Estimates from a network trained on simulations for real and hypothetical materials (not simulated directly):

tetragonal BiNbO₄ in I4₁md, #109, (100) facet by ML-DFT (r2SCAN) => ionization energy 6.67 eV
tetragonal PbGeSe₄ in I4₁/a, #88, (001) facet by ML-DFT (r2SCAN) => ionization energy 5.56 eV